Neural-network predictions for materials that may not exist (not first-principles results).

Task: estimate the ML-r2SCAN with HSE06 band edges result for OsO2 on GaAs(001) (remark: this method failed a lab check).
Answer: n-SBH 0.78 eV